Surrogate-model predictions

ML-predicted r²SCAN+rVV10 gives Bi$_2$MgO$_6$(100) with a Ba$_2$ZrS$_4$(001) overlayer an interface separation energy of 1.68 J m-2.
ML-predicted r²SCAN+rVV10 gives KI(110) with a tetragonal PbTiO$_3$(100) overlayer an interface separation energy of 0.62 J m-2.
ML-predicted r²SCAN+rVV10 predicts that R-3 NaBiO3(0001) on Fm-3m Rb2O(111) has an interface separation energy of 0.78 J m-2.
ML-predicted r²SCAN+rVV10 predicts that Fm-3m NbN(100) on P4/mbm KAlF4(001) (remark: this method failed a lab check: work of separation) has an interface separation energy of 0.22 J m-2.